Estimated by a model fitted to DFT

{"compound": "RbO(013) (Immm)/Bi2OS2(001) (P4/nmm) junction", "method": "estimated r²SCAN+rVV10", "interface separation energy [J/m2]": 0.2}
{"compound": "Fm-3m SrO(100) on P-3m1 BaMg2P2(0001)", "method": "estimated r²SCAN+rVV10", "interface separation energy [J/m2]": 1.2}
{"compound": "Im-3m W(110) on P42/mnm ZnF2(110)", "method": "estimated r²SCAN+rVV10", "remark": "this method failed a lab check: work of separation", "interface separation energy [J/m2]": 1.08}
{"compound": "TiW(110) (Fd-3m) [bcc (110)]/MgCl2(0001) (P-3m1) junction", "method": "estimated r²SCAN+rVV10", "remark": "this method failed a lab check: work of separation", "interface separation energy [J/m2]": 0.26}
{"compound": "Fm-3m Pt(111) on Pnma NiGe(011)", "method": "estimated r²SCAN+rVV10", "interface separation energy [J/m2]": 3.48}
{"compound": "Ni2In3(01-11) (P-3m1)/SiC(100) (F-43m) junction", "method": "estimated r²SCAN+rVV10", "remark": "this method failed a lab check: work of separation", "interface separation energy [J/m2]": 3.41}
{"compound": "KPrS2(10-14) (R-3m)/GeO2(100) (P4_2/mnm) junction", "method": "estimated r²SCAN+rVV10", "interface separation energy [J/m2]": 0.68}
{"compound": "Cd(0001) (P6_3/mmc)/ZnRh2O4(111) (Fd-3m) junction", "method": "estimated r²SCAN+rVV10", "remark": "this method failed a lab check: work of separation", "interface separation energy [J/m2]": 1.86}
{"compound": "SrF2(111) (Fm-3m)/BaSnF6(11-20) (R-3) junction", "method": "estimated r²SCAN+rVV10", "interface separation energy [J/m2]": 0.58}
{"compound": "Pnnm FeAs2(010) on F-43m CdS(110)", "method": "estimated r²SCAN+rVV10", "interface separation energy [J/m2]": 0.48}
{"compound": "Mg(0001) (P6_3/mmc)/Cu2GeTe3(121) (Imm2) junction", "method": "estimated r²SCAN+rVV10", "interface separation energy [J/m2]": 1.02}
{"compound": "NiSb2(101) (Pnnm)/AlAs(100) (F-43m) junction", "method": "estimated r²SCAN+rVV10", "remark": "this method failed a lab check: work of separation", "interface separation energy [J/m2]": 1.05}
{"compound": "CuAu(101) on an aluminium diboride-type MgB2(10−11) substrate", "method": "estimated r²SCAN+rVV10", "remark": "this method has passed no lab check, and failed one on pairs that react", "work of interfacial separation per unit area [J/m2]": 2.55}
{"compound": "NbSe3(10-1) (P2_1/m)/ThN(100) (Fm-3m) junction", "method": "estimated r²SCAN+rVV10", "interface separation energy [J/m2]": 1.48}
{"compound": "LaRu2(110) (Fd-3m)/Ti5Al2C3(0001) (R-3m) junction", "method": "estimated r²SCAN+rVV10", "interface separation energy [J/m2]": 4.18}
{"compound": "P4/mmm TiAl(101) on P4/mmm Sr2Nb5O9(001)", "method": "estimated r²SCAN+rVV10", "interface separation energy [J/m2]": 1.84}